Values estimated by a neural network for materials that may not exist.

We ran ML-r2SCAN+rVV10 on Cmcm Pd3Te2(110) on Pnnm RuSb2(010) (remark: this method failed a lab check) and found that its separation work is 1.55 J/m2.

We ran ML-r2SCAN+rVV10 on an Ag (110)/GeSe (100) junction (remark: this method failed a lab check) and found that its separation work is 0.97 J/m2.

When a K<sub>2</sub>Te (110)/TiSi<sub>2</sub> (001) (Fddd) junction is calculated with ML-r2SCAN+rVV10 (remark: this method failed a lab check), the separation work is 0.66 J/m2.

We ran ML-r2SCAN+rVV10 on Fd-3m LaNi2(110) on Fd-3m Si(110) (remark: this method failed a lab check) and found that its separation work is 3.24 J/m2.